{"compound": "LaVO4 (lanthanum orthovanadate)", "space_group": "I41/amd", "system": "antimony dopant on a vanadium site (Sb_{V})", "method": "ML-HSE06", "remark": "further charges may be stable", "(−1/0) defect level above the top of the valence band [eV]": 4.4}